Q: What does ML-DFT-r2SCAN give for RhSn on GaAs(001)?
A: The interface energy is 1.0 J/m².

Task: estimate the ML-DFT-r2SCAN result for glassy gallium aluminum oxide (Ga0.91Al0.09O1.5) (remark: a learned potential made the glass).
Answer: formation energy -2.3 eV/atom